| Formula | Symmetry | System | Functional | Remark | Result |
|---|---|---|---|---|---|
| BaPbHf<sub>2</sub>(BO<sub>3</sub>)<sub>4</sub> | R-3, no. 148 | Nb-on-Hf substitution | an ML model of the study of a defect (r2SCAN, against HSE06's band edges) | further charges may be stable | E<sub>form</sub> (mid-gap Fermi level, growth conditions favoring the defect) 0.89 eV |
| diamond (110) covered by tungsten monoboride | - | - | ML-DFT-r2SCAN | - | interface energy 4.46 J m-2 |